Neural-network predictions for materials that may not exist (not simulated directly):

- rhombohedral RbIO3(11-20)/cubic AlSb(100), lattice match 4: ML-r²SCAN+rVV10 interface dipole -1.37 eV
- I4/mcm CsN3(112) on P42/nmc HfO2(001): ML-r²SCAN+rVV10 interface dipole -2.32 eV
- amorphous La58Ge22W20 oxide: ML-r²SCAN+rVV10 (remark: a learned potential made the glass) mean coordination of the cations 6.18
- Ag6 Au1 Sn2 in C2/c: ML-r2SCAN elastic constant (C33) 122 GPa
- Na4OI2 in I4/mmm: ML-r2SCAN vibrational free energy (200 K) -0.9 meV/atom
- Sc2Al3Ge in P63/mmc: ML-r2SCAN interband ε2 (1 eV) 41.3
- As3 Ga1 Pt8 Y4 in P-3m1: ML-r2SCAN interband ε2 (1.5 eV) 20.2
- a-Co52P24Zr19B5: ML-r2SCAN (remark: a learned potential made the glass) mean coordination 11.2